{"formula": "Mg2Ni3O8", "sg": "C2/m", "case": "Cu on Ni's site", "xc": "an ML model of the study of a defect (r2SCAN, against HSE06's band edges)", "remark": "further charges may be stable", "defect formation energy at mid-gap under the most favorable growth conditions [eV]": 0.88}
{"formula": "Mg2HfO4", "sg": "#12", "case": "oxygen vacancy (VO), at the allowed chemical potentials that minimize its formation energy", "xc": "ML-r2SCAN with HSE06 band edges", "remark": "further charges may be stable", "defect formation energy at mid-gap [eV]": -0.44}
{"formula": "Tm2Ge3Te6", "sg": "P-6", "case": "Tm vacancy, in the growth that favours it most", "xc": "ML-r2SCAN+rVV10 with HSE06 band edges", "remark": "further charges may be stable", "defect formation energy at mid-gap [eV]": 0.44}
{"formula": "Bi2MoO6", "sg": "Aea2", "case": "Cl on O's site", "xc": "an ML model of the study of a defect (r2SCAN, against HSE06's band edges)", "remark": "further charges may be stable", "defect formation energy at mid-gap under the most favorable growth conditions [eV]": 0.96}
{"formula": "La3Au3Bi4", "sg": "#220", "case": "antimony substitutional on bismuth (SbBi), at the allowed chemical potentials that minimize its formation energy", "xc": "ML-r2SCAN+rVV10 with HSE06 band edges", "remark": "further charges may be stable", "defect formation energy at mid-gap [eV]": -0.01}
{"formula": "YCu2ScTeSe3", "sg": "#156", "case": "hydrogen at an interstitial site (H_i)", "xc": "an ML model of the study of a defect (r2SCAN, against HSE06's band edges)", "remark": "further charges may be stable", "defect formation energy at mid-gap under the most favorable growth conditions [eV]": 1.35}
{"formula": "CaPtV2O8", "sg": "P-3m1", "case": "interstitial Ca, in the growth that favours it most", "xc": "ML-r2SCAN+rVV10 with HSE06 band edges", "remark": "further charges may be stable", "defect formation energy at mid-gap [eV]": 2.19}
{"formula": "Mg3BN3", "sg": "#123", "case": "titanium substitutional on boron (TiB)", "xc": "an ML model of the study of a defect (r2SCAN, against HSE06's band edges)", "remark": "further charges may be stable", "defect formation energy at mid-gap under the most favorable growth conditions [eV]": 2.01}
{"formula": "Ba2MgWO6", "sg": "#146", "case": "oxygen vacancy (VO), at the allowed chemical potentials that minimize its formation energy", "xc": "ML-r2SCAN with HSE06 band edges", "remark": "further charges may be stable", "defect formation energy at mid-gap [eV]": -0.99}
{"formula": "LiGa2SbSe2", "sg": "#186", "case": "arsenic substitutional on selenium (AsSe), at the allowed chemical potentials that minimize its formation energy", "xc": "ML-r2SCAN+rVV10 with HSE06 band edges", "remark": "further charges may be stable", "defect formation energy at mid-gap [eV]": 0.32}
{"formula": "Ba2MgBi2", "sg": "#36", "case": "sodium substitutional on magnesium (NaMg), at the allowed chemical potentials that minimize its formation energy", "xc": "ML-r2SCAN+rVV10 with HSE06 band edges", "remark": "further charges may be stable", "defect formation energy at mid-gap [eV]": 0.27}
{"formula": "Mg2Cd5Zn2S9", "sg": "C2", "case": "S on Cd's site, in the growth that favours it most", "xc": "ML-r2SCAN with HSE06 band edges", "remark": "further charges may be stable", "defect formation energy at mid-gap [eV]": 2.20}
{"formula": "AgBiSe2", "sg": "#166", "case": "palladium substitutional on silver (PdAg), at the allowed chemical potentials that minimize its formation energy", "xc": "ML-r2SCAN with HSE06 band edges", "remark": "further charges may be stable", "defect formation energy at mid-gap [eV]": 0.45}
{"formula": "As2Se3", "sg": "#14", "case": "germanium substitutional on arsenic (GeAs)", "xc": "an ML model of the study of a defect (r2SCAN+rVV10, against HSE06's band edges)", "remark": "further charges may be stable", "defect formation energy at mid-gap under the most favorable growth conditions [eV]": 0.71}
{"formula": "Mg2C", "sg": "Fm-3m", "case": "Fe on Mg's site, in the growth that favours it most", "xc": "ML-r2SCAN with HSE06 band edges", "remark": "further charges may be stable", "defect formation energy at mid-gap [eV]": 1.19}
{"formula": "MgCdZn2Te4", "sg": "#121", "case": "vanadium substitutional on magnesium, at the allowed chemical potentials that minimize its formation energy", "xc": "ML-r2SCAN+rVV10 with HSE06 band edges", "remark": "further charges may be stable", "defect formation energy at mid-gap [eV]": 1.07}
{"formula": "ScF3", "sg": "#62", "case": "copper at an interstitial site (Cu_i), at the allowed chemical potentials that minimize its formation energy", "xc": "ML-r2SCAN with HSE06 band edges", "remark": "further charges may be stable", "defect formation energy at mid-gap [eV]": 2.11}
{"formula": "AlHF2", "sg": "Cc", "case": "F on H's site, in the growth that favours it most", "xc": "ML-r2SCAN+rVV10 with HSE06 band edges", "remark": "further charges may be stable", "defect formation energy at mid-gap [eV]": 1.10}
{"formula": "Mg3Te2Se", "sg": "#9", "case": "nickel substitutional on magnesium (NiMg), at the allowed chemical potentials that minimize its formation energy", "xc": "ML-r2SCAN+rVV10 with HSE06 band edges", "remark": "further charges may be stable", "defect formation energy at mid-gap [eV]": 0.96}
{"formula": "MgCN2", "sg": "#194", "case": "hydrogen at an interstitial site (H_i), at the allowed chemical potentials that minimize its formation energy", "xc": "ML-r2SCAN with HSE06 band edges", "remark": "further charges may be stable", "defect formation energy at mid-gap [eV]": 2.52}
{"formula": "monoclinic ZnMoO4", "case": "molybdenum vacancy (VMo), at the allowed chemical potentials that minimize its formation energy", "xc": "ML-r2SCAN with HSE06 band edges", "remark": "further charges may be stable", "defect formation energy at mid-gap [eV]": 7.22}
{"formula": "BaZnSnS4", "sg": "#43", "case": "nitrogen substitutional on sulfur (NS), at the allowed chemical potentials that minimize its formation energy", "xc": "ML-r2SCAN+rVV10 with HSE06 band edges", "remark": "further charges may be stable", "defect formation energy at mid-gap [eV]": 3.09}
{"formula": "Mg3ZnS4", "sg": "#215", "case": "iron substitutional on zinc (FeZn), at the allowed chemical potentials that minimize its formation energy", "xc": "ML-r2SCAN with HSE06 band edges", "remark": "further charges may be stable", "defect formation energy at mid-gap [eV]": 0.23}
{"formula": "Ag2Al2Se3S", "sg": "#5", "case": "titanium substitutional on aluminum (TiAl), at the allowed chemical potentials that minimize its formation energy", "xc": "ML-r2SCAN with HSE06 band edges", "remark": "further charges may be stable", "defect formation energy at mid-gap [eV]": 0.88}